formula  space group  case  functional  remark  result
Zr3CrN6  Cmc21  (010) surface, from the bulk band edges  ML-r²SCAN  -  ionization potential 6.08 eV
WMoS₄  P6̄m2  H interstitial (Hᵢ)  ML-r2SCAN+rVV10 with HSE06 band edges  further charges may be stable  transition level above valence band (+1/0) 0.94 eV
interface of Ge with CdSe₀.₈₁₂₅S₀.₁₈₇₅ grown on Zn₀.₀₃Cd₀.₉₇S(001)  -  -  ML-HSE06+SOC  this method failed a lab check  hole barrier from the first layer into the second 1.38 eV
CaCuInF₇  Cc  calculated at 300 K  ML-r2SCAN+U  -  isotopically pure lattice thermal conductivity 1.30 W/(m K)
Ce₂Si₂As₂O₁₃  Cc  -  ML-r²SCAN  -  bulk modulus 88 GPa
film of BaPd(010) on Na(100)  -  -  ML-r2SCAN+rVV10  this method failed a lab check  work of separation 0.50 J/m²
Fm-3m NaCl(100) on I-42d CdSnP2(101)  -  -  ML-r2SCAN+rVV10  this method failed a lab check  work of separation 0.24 J/m²
amorphous Y₀.₇Hf₀.₃O₁.₆₅ on a Si substrate  -  -  ML-r2SCAN with hybrid band edges  a learned potential made the glass; this method failed a lab check  electron barrier 1.65 eV
Na₂Mn₄H₆Cl₁₁  Pc  -  ML-r2SCAN+U  -  hole mass 12.6 m_e
Ba₇Bi₂Se₆F₈  P1̄  -  ML-r²SCAN  without LO-TO splitting  highest zone-center phonon frequency 283 cm⁻¹
CeV₄O₁₂(110) surface  I4₁/acd  -  ML-r²SCAN  -  ionization potential 8.73 eV
YCrIn₃Te  P6₃/mmc  -  ML-r²SCAN  -  estimated band gap 0.00 eV
interface of LaSc₀.₅Al₀.₅O₃ with SrHfO₃ grown on PrScO₃(001)  -  -  an ML model of a dielectric-dependent hybrid+SOC  this method failed a lab check  electron barrier from the first layer into the second -0.37 eV
Ni(111)/TiO2-ended SrTiO₃(001) stack  -  -  ML-r2SCAN+rVV10 with HSE06 band edges  -  electron barrier 0.40 eV
Be(0001) on Sc-ended ScB2(0001) (aluminium diboride structure)  -  -  ML-r2SCAN+rVV10  this method failed a lab check  work of separation 3.52 J/m²
Ni3Sb on SiGe(001)  -  -  ML-r2SCAN with HSE06 band edges  this method failed a lab check  electron barrier 0.72 eV
LaSc₃Al₂N₂  P1̄  -  ML-PBEsol+SOC  -  resistivity at 300 K 65 μΩ cm
Ti9PbSi2C6  P63/mcm  (10-12) surface  ML-r²SCAN  -  surface energy 2.07 J/m²
bilayer of SrSeO₃  -  -  ML-r2SCAN+rVV10  this method failed a lab check  work of separation 0.325 J/m²
SiTa3  Fm-3m  -  ML-r²SCAN  -  shear modulus 53 GPa
amorphous Si–Al–Y–Sr–O (17.8 at.% Si, 12.2 at.% Al, 3.7 at.% Y, 3.3 at.% Sr and 62.9 at.% O)  -  -  ML-r²SCAN  a learned potential made the glass  estimated gap with tail states 4.53 eV
Sr2MgGa3Pd4  P3m1  -  ML-HSE  -  estimated band gap 0.00 eV
Pb(001)/MgSiN₂(100) stack  -  -  ML-r2SCAN+rVV10  this method failed a lab check  work of separation 0.92 J/m²
WMnCoIr  Pmmm  -  ML-r²SCAN  -  shear modulus 131 GPa